Machine-learning estimates, not calculations

PaAs₂(001) [P4/nmm]/LaCuO₂(011̄2) [R3̄m] was studied in ML-estimated r2SCAN+rVV10 (remark: this method failed a lab check: work of separation), where its work of interfacial separation equals 1.5 J/m^2.
Within ML-estimated r2SCAN+rVV10, I-42m Zr3GeO8(001) on Pnma Sr3SiO(010) is found to have a work of interfacial separation of 1.8 J/m^2.
Pd(001) on a B-terminated TiB₂(0001) substrate was studied in ML-estimated r2SCAN+rVV10 (remark: this method has passed no lab check, and failed one on pairs that react), where its work of separation (WoS) equals 4.6 J/m^2.
Within ML-estimated r2SCAN+rVV10, ZnSe(110) [F4̄3m]/UO₃(100) [Pm3̄m] is found to have a work of interfacial separation of 0.7 J/m^2.
Within ML-estimated r2SCAN+rVV10, YSi₂(101) [I4₁/amd]/Pt(100) [Fm3̄m] is found to have a work of interfacial separation of 4.8 J/m^2.
HoMg(100) [Pm3̄m]/Hf₂Te(001) [C2/m] was studied in ML-estimated r2SCAN+rVV10, where its work of interfacial separation equals 1.8 J/m^2.
Within ML-estimated r2SCAN+rVV10, TlI(010) [Cmcm]/MgSb₂O₆(101) [P4₂/mnm] is found to have a work of interfacial separation of 0.5 J/m^2.
W(110) [Pm3̄n]/KYS₂(101̄4) [R3̄m] was studied in ML-estimated r2SCAN+rVV10 (remark: this method failed a lab check: work of separation), where its work of interfacial separation equals 1.4 J/m^2.
V₃Si(110) [Pm3̄n]/TaC(100) [Fm3̄m] was studied in ML-estimated r2SCAN+rVV10, where its work of interfacial separation equals 3.7 J/m^2.
Within ML-estimated r2SCAN+rVV10, NbN(101̄1) [P6̄m2]/CoGe₂(110) [Cmce] is found to have a work of interfacial separation of 3.6 J/m^2.
Within ML-estimated r2SCAN+rVV10, P42/mnm MoO2(100) on P6/mmm YbSi2(11-20) is found to have a work of interfacial separation of 1.2 J/m^2.
Within ML-estimated r2SCAN+rVV10, V₂C(010) [Pbcn]/Mo₂C(010) [Pbcn] is found to have a work of interfacial separation of 7.4 J/m^2.
Within ML-estimated r2SCAN+rVV10, C2/m Ni3Sn4(001) on Fm-3m TbAs(100) is found to have a work of interfacial separation of 1.3 J/m^2.
Within ML-estimated r2SCAN+rVV10, FeB(210) [Pnma]/LiF(100) [Fm3̄m] (remark: this method failed a lab check: work of separation) is found to have a work of interfacial separation of 0.4 J/m^2.
Pb(100) [Fm3̄m]/Pd₃S(001) [Cmcm] was studied in ML-estimated r2SCAN+rVV10, where its work of interfacial separation equals 2.3 J/m^2.
Within ML-estimated r2SCAN+rVV10, Cmc21 MoP2(111) on Fm-3m Co(111) is found to have a work of interfacial separation of 3.5 J/m^2.